Machine-learning estimates for known or invented materials:

1. sodium potassium magnesium fluoride (NaK3Mg4F12) (Im-3, #204): ML-r2SCAN hole mass 10 m_0
2. Fm-3m LiCl(100) on I-42d CuGaSe2(103), fit 2: ML-r2SCAN+rVV10 with HSE06 band edges valence band offset of the film with respect to the substrate -2.9 eV
3. cubic gallium nitride (110) on tetragonal silver indium selenide (110): ML-r2SCAN+rVV10 with HSE06 band edges valence band offset of the film with respect to the substrate -1.0 eV
4. magnesium gallium tin arsenide (MgGa2SnAs4) (I-42m, #121), Mg_i migration, ion charge: 2, path: the easiest: ML-r2SCAN+rVV10 on a learned potential's paths migration barrier 0.8 eV
5. 1L molybdenum diselenide contacted by rhodium ditelluride: ML-r2SCAN+rVV10 unrelaxed work of separation W_sep 0.3 J m⁻²
6. ordered PbTe0.5S0.5 (R-3m, #166), interstitial sulfur (S_i), optimal growth conditions for forming the defect: ML-r2SCAN with HSE06 band edges (remark: further charges may be stable) E_form (EF at midgap) 1.4 eV
7. cubic aluminum(100) on a hexagonal hafnium(10-10) substrate: ML-r2SCAN+rVV10 (remark: this method failed a lab check) ideal work of separation (W_sep) 3.5 J m⁻²
8. Zr dissolved in Al at 700 K: ML-r2SCAN grain boundary segregation free energy -0.4 eV
9. Sr4Bi2Te2S5 (P4/mbm, #127): ML-r2SCAN+rVV10 effective mass of electrons 0.3 m_0
10. Hf5Si3/AlGaN2(000-1) Schottky contact: ML-r2SCAN interface energy per unit area 0.3 J m⁻²
11. LiAu (R-3m): ML-r2SCAN intrinsic resistivity at 300 K 13 μΩ-cm
12. Pt7Cu/silicon(111) Schottky contact, with interfacial Ge: ML-r2SCAN interface energy per unit area -2.8 J m⁻²
13. erbium selenite (P-1, #2): ML-r2SCAN formation energy -2.1 eV/atom
14. alumina/TiSc interface: ML-r2SCAN (remark: a learned potential made the glass; this method failed a lab check) effective workfunction Φ_eff 3.5 eV
15. HfIn16Ge2Os2O21 (Pnma, #62): ML-r2SCAN (remark: without LO-TO splitting) highest-frequency Γ mode without LO–TO splitting 716 cm-1
16. amorphous SiO2/HfO2 with an oxide layer of 50% Lu and 50% Y, at 3.6×10¹⁴ cations/cm²: ML-r2SCAN (remark: a learned potential made the glass; this method failed a lab check; the HfO2 is largely crystalline) Vth change -0.31 V
17. amorphous Mo76Al24 oxynitride with 20% N: ML-r2SCAN+rVV10 (remark: a learned potential made the glass) density (d) 4.9 g cm⁻³
18. Y-Zn-In-Fe compound YZn3In3Fe (P2, #3): ML-r2SCAN plasma energy 2.8 eV
19. Al2ScF9 (P-3m1): ML-r2SCAN+U effective mass of electrons 15 m_0
20. bismuth gold scandium oxide (BiAuSc2O6) (Imm2, #44): ML-r2SCAN ε(0) 27
21. TlFe(CO3)(SeO3) (P1): ML-r2SCAN+U (remark: without LO-TO splitting) highest-frequency Γ mode without LO–TO splitting 1378 cm-1
22. film of molybdenum(110) on FeB-type titanium monoboride (101): ML-r2SCAN+rVV10 (remark: this method failed a lab check) separation work 4.7 J m⁻²
23. MgVAsO6 (P-31c), As on O's site: ML-HSE06 (remark: further charges may be stable) E(+1/0) - E_VBM 2.5 eV
24. TiAl(101) on SnO2-ended BaSnO3(001) (cubic perovskite structure): ML-r2SCAN+rVV10 (remark: this method failed a lab check) separation work 2.8 J m⁻²